Estimates, from a fitted model

Meanwhile, the ML-estimated melting point of SeCl4O is 315 kelvins.
Meanwhile, the ML-estimated melting point of BeC2O4 is 700 kelvins.
Meanwhile, the ML-estimated melting point of BiO is 861 kelvins.
Meanwhile, the ML-estimated melting point of CsScFeF6 is 1206 kelvins.